Task: estimate the ML-r2SCAN+rVV10 result for monolayer PdS2 on Ta(111).
Answer: unrelaxed work of separation 7.24 J/m²

Q: What does ML-r2SCAN+rVV10 give for a-Si0.79Sn0.21O2 (remark: a learned potential made the glass)?
A: The formation energy is -2.66 eV/atom.

Q: What does ML-r2SCAN with HSE06 band edges give for an oxygen atom occupying a nitrogen lattice site (O_{N}) in Ba1 N2 Zr1 [P4/nmm] (remark: further charges may be stable)?
A: The transition level above valence band (+1/0) is 2.08 eV.

Q: What does ML-r2SCAN+rVV10 give for the K1 Te2 Y1 (10-14) surface [R-3m]?
A: The ionization energy is 4.81 eV.

Q: What does ML-DFT-r2SCAN give for Al9 Ca1 Ni2 [R-3m]?
A: The energy of formation is -0.32 eV/atom.

Q: What does ML-r2SCAN+rVV10 give for the Ga2 Si1 Te1 (101) surface [I-42d] (from the bulk band edges)?
A: The ionization energy is 4.72 eV.

Q: What does ML-r2SCAN+rVV10 give for Cl8 In2 K1 Na1 [P2_13]?
A: The hole mass is 17.1 m_e.

Task: estimate the ML-DFT-r2SCAN result for the (10-12) surface of Mn4Co4Ni [P-3m1].
Answer: work function 4.05 eV

Q: What does ML-r2SCAN+rVV10 give for cubic AlSb?
A: The mean linear thermal expansion at 300 K is 4.4 ppm/K.

Q: What does an ML model of a learned potential give for a-Sb0.13Te0.63Se0.24?
A: The density is 5.62 g/cm³.

Task: estimate the ML-r2SCAN+rVV10 result for a-AlBaSrOxNy (Al:Ba:Sr = 71:18:11, O:N = 69:31) (remark: a learned potential made the glass).
Answer: formation energy -2.60 eV/atom

Task: estimate the ML-DFT-r2SCAN result for the B2 Hf2 Lu1 N2 (0001) surface [R-3m].
Answer: surface energy 2.91 J/m2

Task: estimate the ML-DFT-r2SCAN result for Ti3Cu2Al4 [C2/m].
Answer: energy of formation -0.39 eV/atom

Task: estimate the ML-DFT-r2SCAN result for Ag1 Lu1 Se2 [P2_12_12_1] (temperature: 300).
Answer: mean lattice thermal conductivity with one isotope of each element at 300 K by the Boltzmann equation in r2SCAN 0.75 W/(m K)

Task: estimate the ML-r2SCAN+rVV10 with HSE06 band edges result for Rb2Te (110) on a Pb2ZrTiO6 (110) [perovskite (100)] substrate.
Answer: valence offset (film less substrate) 1.46 eV

Task: estimate the ML-HSE06 + SOC result for AlSb/InP0.6875Sb0.3125 on AlAs0.75P0.25(001) (remark: this method failed a lab check).
Answer: electron barrier from the first layer into the second -0.21 eV

Q: What does ML-DFT-r2SCAN give for F3 Sm1 [Pnma] (absolute temperature 300 K)?
A: The isotopically pure lattice thermal conductivity is 4.3 W/(m K).

Q: What does ML-r2SCAN with HSE06 band edges give for a vacant oxygen site (Va_{O}) in Mn1 O3 Ti1 [P4mm] (at the allowed chemical potentials that minimize its formation energy) (remark: further charges may be stable)?
A: The formation energy with Fermi level in mid gap is 0.40 eV.

Q: What does ML-DFT-HSE06 give for the In2 Se1 Si1 (101) surface [I-42d] (from the bulk band edges)?
A: The ionization energy is 5.17 eV.

Task: estimate the ML-DFT-r2SCAN result for a MoIr contact to CdS (10-10).
Answer: interface energy 1.37 J/m²

Task: estimate the ML-DFT-HSE06 result for amorphous Sb63Sc37 oxynitride with 17% N (remark: a learned potential made the glass).
Answer: estimated gap with tail states 3.16 eV

Q: What does ML-r2SCAN+rVV10 with HSE06 band edges give for HfS2 (0001) on a MgAl2Se4 (0001) substrate?
A: The valence offset (film less substrate) is -1.33 eV.

Task: estimate the ML-DFT-r2SCAN result for a neutral vacant palladium site (Va_{Pd}) in Ga1 Pd1 [P6_3/mmc] (Pd-rich growth conditions).
Answer: defect formation energy 1.65 eV

Task: estimate the ML-DFT-HSE06 result for a hafnium atom occupying a sodium lattice site (Hf_{Na}) in As2 K2 Na1 Tl1 [Cmce] (remark: further charges may be stable).
Answer: transition level above valence band (+1/0) 0.88 eV

Q: What does ML-r2SCAN+U give for Pb2Al2O2(AsO3)(AsO4) [P-1]?
A: The bulk modulus is 46.1 GPa.

Task: estimate the ML-r2SCAN+rVV10 with HSE06 band edges result for WS2 (0001) on an orthorhombic CsPbBr3 (010) substrate.
Answer: valence offset (film less substrate) 0.12 eV

Task: estimate the ML-r2SCAN+rVV10 with HSE06 band edges result for CaMnO3 (010) on a SrTiO3 (100) substrate.
Answer: valence offset (film less substrate) -0.21 eV

Task: estimate the ML-DFT-HSE06 result for a-Ga0.13Si0.14As0.21Te0.52 (remark: a learned potential made the glass).
Answer: estimated gap without tail states 1.58 eV

Task: estimate the ML-r2SCAN+U result for Mn3 O22 Sc4 Sn5 [C2/m].
Answer: mean electron mass 3.8 m_e

Q: What does ML-DFT-r2SCAN give for Cu and Si on each other's sites in CuSiO3 [R-3] (charge: 0)?
A: The energy to exchange two nearby atoms is 4.57 eV.

Q: What does ML-r2SCAN+U and HSE06 give for C2H7FeO8P [P1]?
A: The electronic permittivity is 2.47.

Task: estimate the ML-DFT-r2SCAN result for NbCr2 on InAs(001).
Answer: interface energy 0.55 J/m²